Q: What does ML-r²SCAN give for Sc6Zn2CO (221) (Fm-3m)?
A: The γ_surf is 1.74 J/m².

Task: estimate the ML-PBEsol result for the (130) surface of BaPdSi2 (Cmcm).
Answer: work function Φ 3.29 eV

Task: estimate the ML-r²SCAN with HSE06's shift result for silicon lithium oxide glass (Si0.74Li0.26O1.61) (remark: a learned potential made the glass; this method failed a lab check).
Answer: predicted Tauc gap 7.02 eV

Task: estimate the ML-PBEsol result for Gd3Co4Ge4 (I-43m).
Answer: predicted band gap Eg 0.00 eV

Q: What does ML-r²SCAN give for Ga5As3O3 (Pmm2)?
A: The low-frequency dielectric constant is 12.7.

Q: What does ML-r²SCAN+rVV10 with HSE06 band edges give for P21/m V2O5(001) on P42/mnm ZnF2(101)?
A: The valence-band edge of V2O5 above that of ZnF2 is -0.55 eV.

Task: estimate the ML-r²SCAN result for Hf2Ga3 on 6H-SiC(000-1).
Answer: interface energy per unit area 1.71 J/m²

Q: What does ML-r²SCAN give for LaZr glass (remark: a learned potential made the glass; the modulus is about 15% above a fully relaxed glass's)?
A: The modulus of elasticity in tension is 35.7 GPa.

Q: What does ML-r²SCAN give for hafnium lanthanum titanium niobium oxide glass (Hf0.52La0.2Ti0.19Nb0.09O1.945) (remark: a learned potential made the glass)?
A: The zero-frequency dielectric constant is 22.0.

Q: What does ML-optB86b-vdW give for SrHf3Ga3BiS2F22 (P4/nmm)?
A: The predicted band gap Eg is 3.09 eV.

Q: What does ML-r²SCAN+rVV10 give for Bi and Ho on each other's sites in K4Ho3BiO8 (R-3m) (charge: 0)?
A: The formation energy of a pair of neighbouring anti-site defects is 0.11 eV.

Q: What does an ML model of a learned potential give for Sr-Si-O glass (cation ratio Sr:Si = 77:23)?
A: The mass density is 4.10 g/cm³.